O7SnV2 (Pa-3) by ML-r²SCAN => estimated bandgap 3.2 eV